Values estimated by a neural network for possibly hypothetical materials (not calculations)

With ML-r2SCAN+U, we obtain for NaSrCrO4 (P21/m, No. 11) a bulk modulus of 53 GPa. With ML-r²SCAN, we obtain for LiMg4Be2RuO8 (P-3m1, No. 164) a shear modulus of 113 GPa. Calculations on a P21/m MoTe2(001) contact to Cc Cu2SnS3(010) with ML-r2SCAN+rVV10 with HSE06 band edges (remark: this method failed a lab check) yield a ΦBn of 0.03 eV. With ML-r²SCAN, we obtain for amorphous SiO2/HfO2 with an oxide layer of K (remark: a learned potential made the glass; this method failed a lab check; the HfO2 is largely crystalline) a Vt shift of -2.102 V. Calculations on the interface between Ag(001) and Li2CO3(001) with ML-r2SCAN+rVV10 with HSE06 band edges yield a ΦBn of 3.55 eV. With ML-r²SCAN, we obtain for Hf3Pd3Al2 (P63/mcm, No. 193) a shear modulus of 56 GPa. Calculations on La2(TeO3)2(TeO4) (P21/c, No. 14) with ML-r²SCAN yield a bulk modulus of 71 GPa. Calculations on the Ir–Ca antisite pair in calcium iridate (R-3c, No. 167) (charge: 0) with ML-r²SCAN yield a close anti-site pair energy of 3.33 eV.